Output of a DFT surrogate for possibly hypothetical materials.

With ML-r2SCAN+rVV10, we obtain for F-43m LiZnP(110) on Fm-3m Al(111), fit 2 a minimum distance across the interface d_min of 2.44 Å.
Calculations on Nb5Rh6Pd [Immm, No. 71] with ML-r²SCAN yield a root-mean-square Fermi velocity of 3.08 ×10⁵ m/s.